Estimates for ideal, clean interfaces

Ir(111) grown on BeTe(100)
functional: ML-predicted r2SCAN+rVV10
remark: this method failed a lab check: work of separation
work of separation per unit area: 2.3 J/m²

Cu(100) grown on Nb<sub>3</sub>Te(110)
functional: ML-predicted r2SCAN+rVV10
work of separation per unit area: 3.98 J/m²

Pm-3m NbO(100) on R-3m Bi(01-12)
functional: ML-predicted r2SCAN+rVV10
work of separation per unit area: 2.1 J/m²

V<sub>3</sub>B<sub>4</sub>(112) grown on Na<sub>2</sub>Se(111)
functional: ML-predicted r2SCAN+rVV10
remark: this method failed a lab check: work of separation
work of separation per unit area: 0.64 J/m²

Ir(111) grown on ZnGeO<sub>3</sub>(0001)
functional: ML-predicted r2SCAN+rVV10
remark: this method failed a lab check: work of separation
work of separation per unit area: 1.15 J/m²

TiSi<sub>2</sub>(010) (Cmcm) grown on AgCuS(010)
functional: ML-predicted r2SCAN+rVV10
remark: this method failed a lab check: work of separation
work of separation per unit area: 2.03 J/m²

P-3m1 TiTe2(0001) on Cmcm V2B3(111)
functional: ML-predicted r2SCAN+rVV10
work of separation per unit area: 0.84 J/m²

Cu<sub>2</sub>GeSe<sub>3</sub>(010) grown on HfGeTe<sub>4</sub>(010)
functional: ML-predicted r2SCAN+rVV10
work of separation per unit area: 0.34 J/m²

Mo<sub>3</sub>B<sub>2</sub>(100) grown on Cu<sub>3</sub>AsS<sub>4</sub>(110)
functional: ML-predicted r2SCAN+rVV10
remark: this method failed a lab check: work of separation
work of separation per unit area: 2.99 J/m²

ZrTe<sub>2</sub>(0001) grown on Sr<sub>4</sub>P<sub>2</sub>O(101)
functional: ML-predicted r2SCAN+rVV10
remark: this method failed a lab check: work of separation
work of separation per unit area: 0.7 J/m²

Cu<sub>3</sub>Sn(100) grown on ZnPtF<sub>6</sub>(01-12)
functional: ML-predicted r2SCAN+rVV10
remark: this method failed a lab check: work of separation
work of separation per unit area: 0.98 J/m²

Ir(111) coating on zircon-structured ScPO<sub>4</sub>(100)
functional: ML-predicted r2SCAN+rVV10
remark: this method failed a lab check: a work of adhesion's change between two substrates
interface separation energy: 0.66 J/m²

CuZn(110) coating on B-terminated rhenium diboride-structured ReB<sub>2</sub>(0001)
functional: ML-predicted r2SCAN+rVV10
remark: this method has passed no lab check, and failed one on pairs that react
interface separation energy: 2.22 J/m²

AlInP<sub>2</sub>(100) [zincblende (110)] grown on NdGaO<sub>3</sub>(001)
functional: ML-predicted r2SCAN+rVV10
work of separation per unit area: 1.93 J/m²

AlB<sub>2</sub>(10-11) grown on Tb<sub>2</sub>O<sub>2</sub>Te(103)
functional: ML-predicted r2SCAN+rVV10
remark: this method failed a lab check: work of separation
work of separation per unit area: 1.23 J/m²

Sn(100) grown on Rb<sub>2</sub>Se(111)
functional: ML-predicted r2SCAN+rVV10
remark: this method failed a lab check: work of separation
work of separation per unit area: 0.25 J/m²

ZnSiO<sub>3</sub>(110) grown on Sm<sub>2</sub>O<sub>2</sub>Te(103)
functional: ML-predicted r2SCAN+rVV10
work of separation per unit area: 1.1 J/m²

Sc<sub>2</sub>Te<sub>3</sub>(001) grown on AgBr(100)
functional: ML-predicted r2SCAN+rVV10
work of separation per unit area: 0.65 J/m²

Co<sub>2</sub>FeAl(100) grown on TiN(100)
functional: ML-predicted r2SCAN+rVV10
work of separation per unit area: 2.74 J/m²

Ta<sub>5</sub>Si<sub>3</sub>(211) grown on CaAg(010)
functional: ML-predicted r2SCAN+rVV10
work of separation per unit area: 2 J/m²

NiSi<sub>2</sub>(110) grown on Dy<sub>2</sub>O<sub>3</sub>(110)
functional: ML-predicted r2SCAN+rVV10
remark: this method failed a lab check: work of separation
work of separation per unit area: 1.44 J/m²

Ce(111) coating on Sc-terminated aluminium diboride-structured ScB<sub>2</sub>(11−21)
functional: ML-predicted r2SCAN+rVV10
remark: this method has passed no lab check, and failed one on pairs that react
interface separation energy: 2.12 J/m²

Y(0001) coating on orthorhombic perovskite-structured YAlO<sub>3</sub>(100)
functional: ML-predicted r2SCAN+rVV10
remark: this method failed a lab check: a work of adhesion's change between two substrates
interface separation energy: 2.02 J/m²

Zr(10-11) grown on Tm(0001)
functional: ML-predicted r2SCAN+rVV10
work of separation per unit area: 2.88 J/m²

Sn(110) grown on Y<sub>5</sub>Ge<sub>3</sub>(10-10)
functional: ML-predicted r2SCAN+rVV10
work of separation per unit area: 2.25 J/m²

ZnWO<sub>4</sub>(010) grown on ScAlO<sub>3</sub>(110)
functional: ML-predicted r2SCAN+rVV10
work of separation per unit area: 0.98 J/m²

TiAl(101) grown on YZn(110)
functional: ML-predicted r2SCAN+rVV10
work of separation per unit area: 2.8 J/m²

β-MoTe<sub>2</sub>(001) grown on Ir<sub>4</sub>Si<sub>5</sub>(100)
functional: ML-predicted r2SCAN+rVV10
work of separation per unit area: 1.23 J/m²

Pm-3m CuAu3(111) on P63/mmc C(0001)
functional: ML-predicted r2SCAN+rVV10
work of separation per unit area: 0.45 J/m²

Pm-3m YbHg(110) on Cmcm CaAg(001)
functional: ML-predicted r2SCAN+rVV10
work of separation per unit area: 1.54 J/m²

Cmcm NbB(010) on R-3m RbPrSe2(10-14)
functional: ML-predicted r2SCAN+rVV10
remark: this method failed a lab check: work of separation
work of separation per unit area: 1.49 J/m²

Fm-3m Ni(100) on Pnma PtGe(011)
functional: ML-predicted r2SCAN+rVV10
work of separation per unit area: 2.97 J/m²